Crystal  Symmetry  Functional  max. polar LO freq. [cm^-1]
Sc2Sn2O5  P21/c  ML-r2SCAN  726
Ba5BeTe6  C2/m  ML-r2SCAN+rVV10 and r2SCAN  354
Ca2ZnSbN  P21/m  ML-r2SCAN and r2SCAN+rVV10  666
AgBe2AlS4  I-42m  ML-r2SCAN  602
Bi3Al5O12  Ia-3d  ML-r2SCAN  797
In6MoO12  R-3  ML-r2SCAN  731
GdAsTeO6  R-3m  ML-r2SCAN+U and HSE06  780
CaTiN2  Pbcn  ML-r2SCAN  881
KSnP  P6_3mc  ML-r2SCAN and r2SCAN+rVV10  325
Ni2(AsO4)Cl  P2_1/m  ML-r2SCAN+U and HSE06  953
ZnGa2Te2Se2  C2  ML-r2SCAN and r2SCAN+rVV10  256
Na2LaYS4  P2/m  ML-r2SCAN and r2SCAN+rVV10  323
InBr3  R-3  ML-r2SCAN+rVV10 and r2SCAN  221
SrHfVO5  C2/c  ML-r2SCAN+U and HSE06  850
C6H5O4N2F  P2_1/c  ML-r2SCAN and r2SCAN+rVV10  3416
PdSi2O6  Pnma  ML-r2SCAN  1115